ML estimates for possibly hypothetical materials (not calculations)

crystal	symmetry	case	method	specific surface energy [J/m²]
rhodium hafnium nitride (RhHf₂N₂)	I4/mmm	(001) surface	ML-GGA-PBEsol	1.66
C₁₃H₃BBr₆F₂N₂S	P1̄	(110) surface	ML-r2SCAN+rVV10	0.14